Estimates for ideal, clean interfaces

ML-r2SCAN+rVV10 run on Cs₂O(101̄4) [R3̄m] with a V₃B₂(110) [P4/mbm] overlayer (remark: this method failed a lab check: work of separation) finished: work of separation = 1.85 J/m²
ML-r2SCAN+rVV10 run on Fm-3m CoO(100) on Ima2 Ba2In2O5(100) finished: work of separation = 1.17 J/m²
ML-r2SCAN+rVV10 run on CaCrO₄(110) [I4₁/amd] with a NiSi(011) [Pnma] overlayer (remark: this method failed a lab check: work of separation) finished: work of separation = 1.7 J/m²
ML-r2SCAN+rVV10 run on KHgF₃(110) [Pm3̄m] with a FeSi(100) [P2₁3] overlayer finished: work of separation = 2.17 J/m²
ML-r2SCAN+rVV10 run on RhSi(100) [P2₁3] with an Al(111) [Fm3̄m] overlayer finished: work of separation = 2.45 J/m²
ML-r2SCAN+rVV10 run on K₂O(111) [Fm3̄m] with a Mo₂GaC(0001) [P6₃/mmc] overlayer (remark: this method failed a lab check: work of separation) finished: work of separation = 0.59 J/m²
ML-r2SCAN+rVV10 run on Cs(110) [Im3̄m] with an Y₅Ge₃(101̄0) [P6₃/mcm] overlayer finished: work of separation = 0.69 J/m²
ML-r2SCAN+rVV10 run on P6/mmm VB2(10-12) on P2/c ZnWO4(111) (remark: this method failed a lab check: work of separation) finished: work of separation = 1.97 J/m²
ML-r2SCAN+rVV10 run on LaGaO₃(110) [Pnma] with a MnPt(101) [P4/mmm] overlayer (remark: this method failed a lab check: work of separation) finished: work of separation = 1.33 J/m²
ML-r2SCAN+rVV10 run on GaN(110) [F4̄3m] with a KNdTe₂(101̄4) [R3̄m] overlayer finished: work of separation = 1.08 J/m²
ML-r2SCAN+rVV10 run on Co₂AlSi₂(011̄1) [P3̄m1] with a ScAl₃(111) [Pm3̄m] overlayer finished: work of separation = 2.6 J/m²
ML-r2SCAN+rVV10 run on LaCuOS(001) [P4/nmm] with a ThSe(100) [Fm3̄m] overlayer (remark: this method failed a lab check: work of separation) finished: work of separation = 1.29 J/m²
ML-r2SCAN+rVV10 run on Bi(0001) [R3̄m] with a ZrW₂(111) [Fd3̄m] overlayer finished: work of separation = 2.38 J/m²
ML-r2SCAN+rVV10 run on HfO₂(010) [Pbca] with an YB₁₂(110) [Fm3̄m] overlayer (remark: this method failed a lab check: work of separation) finished: work of separation = 2.7 J/m²
ML-r2SCAN+rVV10 run on Sr₂Nb₅O₉(001) [P4/mmm] with a TaN(100) [Fm3̄m] overlayer finished: work of separation = 1.24 J/m²
ML-r2SCAN+rVV10 run on TmN(100) [Fm3̄m] with a SrHg(110) [Pm3̄m] overlayer (remark: this method failed a lab check: work of separation) finished: work of separation = 1.16 J/m²
ML-r2SCAN+rVV10 run on SrMg₂Sb₂(0001) [P3̄m1] with a KPrO₂(0001) [R3̄m] overlayer finished: work of separation = 0.35 J/m²
ML-r2SCAN+rVV10 run on Ag(100) [Fm3̄m] with a Pd₄S(110) [P4̄2₁c] overlayer finished: work of separation = 2.82 J/m²
ML-r2SCAN+rVV10 run on AgCuS(001) [Cmcm] with a CuS(0001) [P6₃/mmc] overlayer (remark: this method failed a lab check: work of separation) finished: work of separation = 0.98 J/m²
ML-r2SCAN+rVV10 run on Pt₃Ge₂(001) [Pnma] with an Y₄C₅(100) [Pbam] overlayer finished: work of separation = 2.4 J/m²
ML-r2SCAN+rVV10 run on Cu(111)/PdSi(111) stack (remark: this method has passed no lab check, and failed one on pairs that react) finished: work of separation = 2.66 J/m²
ML-r2SCAN+rVV10 run on KLaO₂(101̄4) [R3̄m] with a CaSnO₃(101̄4) [R3̄] overlayer finished: work of separation = 0.82 J/m²
ML-r2SCAN+rVV10 run on Ni(001)/B-terminated VB₂(0001) stack (remark: this method has passed no lab check, and failed one on pairs that react) finished: work of separation = 5.17 J/m²
ML-r2SCAN+rVV10 run on TiAlN₂(001) [P4/mmm] [rock salt (100)] with a TbMg(110) [Pm3̄m] overlayer finished: work of separation = 2.06 J/m²